Properties predicted by machine learning (not calculations):

[ML-r2SCAN] NbCr3Cu4Au24 (I-4m2), neutral Cu vacancy, Cu-rich: defect formation energy = 0.5 eV
[ML-r2SCAN] monoclinic Ba2Cu3VMg6 (C2/c), point defect Va_Cu[0], Cu-rich: defect formation energy = 0.6 eV
[ML-r2SCANh] hexagonal BaCaReN3 (P63/mmc), point defect V_N[0], N-rich: defect formation energy = 3.1 eV
[ML-r2SCAN+rVV10] monoclinic Na3Tb2ZnGaSe7 (C2), point defect V_Na[0], Na-rich: defect formation energy = 3.2 eV
[ML-r2SCAN+U] BaCaCoO4 (P21/m), neutral O vacancy, O-rich: defect formation energy = 2.0 eV
[ML-r2SCAN] hexagonal TiGe2 (P6222), point defect V_Ge[0], Ge-rich: defect formation energy = 1.6 eV
[ML-r2SCAN] cubic NiZnBi (F-43m), point defect V_Bi[0], Bi-rich: defect formation energy = 2.1 eV
[ML-r2SCAN] Fe2AgAl (I4mm), neutral Al vacancy, Al-rich: defect formation energy = 2.0 eV
[ML-r2SCAN+rVV10] monoclinic Tl3In2H5O10 (Pm), point defect V_H[0], H-rich: defect formation energy = 2.7 eV
[ML-r2SCAN] orthorhombic Cd3V2O8 (Cmce), point defect Va_V[0], V-rich: defect formation energy = 12.6 eV
[ML-r2SCAN] hexagonal Zr4InN2 (P63/mmc), point defect V_N[0], N-rich: defect formation energy = 4.5 eV
[ML-r2SCAN+U] monoclinic Cr5SiGe2O13 (C2/c), point defect V_Si[0], Si-rich: defect formation energy = 9.0 eV
[ML-r2SCAN] cubic PaRe2Ge (Fm-3m), point defect V_Pa[0], Pa-rich: defect formation energy = 2.1 eV
[ML-r2SCAN] orthorhombic FeRhSi (Pnma), point defect V_Fe[0], Fe-rich: defect formation energy = 1.0 eV
[ML-r2SCANh] rhombohedral CoZrO3 (R-3), point defect V_O[0], O-rich: defect formation energy = 6.0 eV
[ML-r2SCAN+rVV10] monoclinic NaBa3GaSb2Te2 (P21/c), point defect V_Te[0], Te-rich: defect formation energy = 4.4 eV
[ML-r2SCAN] hexagonal NaCo3Se3 (P63/m), point defect V_Na[0], Na-rich: defect formation energy = 1.6 eV
[ML-r2SCAN+U] monoclinic Ca3MnO4 (C2/m), point defect V_O[0], O-rich: defect formation energy = 6.7 eV
[ML-r2SCAN] Sr2PbGeO5 (P21), neutral O vacancy, O-rich: defect formation energy = 3.7 eV
[ML-r2SCAN] GeSe2 (I-42d), neutral Se vacancy, Se-rich: defect formation energy = 1.5 eV
[ML-r2SCAN] Sm2O3 (Ia-3), neutral O vacancy, O-rich: defect formation energy = 6.8 eV
[ML-r2SCAN] La5Rh2Sb (I4/mcm), neutral Sb vacancy, Sb-rich: defect formation energy = 3.8 eV
[ML-r2SCAN] tetragonal PrCo2B2 (I4/mmm), point defect V_B[0], B-rich: defect formation energy = 2.6 eV
[ML-r2SCAN] Ba3GaNa2O6 (C2/m), neutral Ba vacancy, Ba-rich: defect formation energy = 7.0 eV
[ML-r2SCAN] cubic Al (P4132), point defect V_Al[0], Al-rich: defect formation energy = 0.7 eV
[ML-r2SCAN] tetragonal SrNi2Sn2 (I4/mmm), point defect V_Sr[0], Sr-rich: defect formation energy = 3.3 eV
[ML-r2SCAN] hexagonal Sm3Ba3Pd2 (P-62m), point defect V_Sm[0], Sm-rich: defect formation energy = 1.4 eV
[ML-r2SCAN+rVV10] orthorhombic Sr4Zn9Hg3Se15S (Amm2), point defect V_Hg[0], Hg-rich: defect formation energy = 1.8 eV
[ML-r2SCAN] monoclinic Ca2NbVO6 (P21/c), point defect Va_V[0], V-rich: defect formation energy = 4.6 eV
[ML-r2SCAN] tetragonal Ce2Hf7Ti7S32 (P4/mmm), point defect V_Ce[0], Ce-rich: defect formation energy = 7.8 eV
[ML-r2SCAN] orthorhombic CaRhGa2 (Pnma), point defect V_Rh[0], Rh-rich: defect formation energy = 2.1 eV
[ML-r2SCAN] cubic Zr4Os2N (Fd-3m), point defect V_N[0], N-rich: defect formation energy = 4.1 eV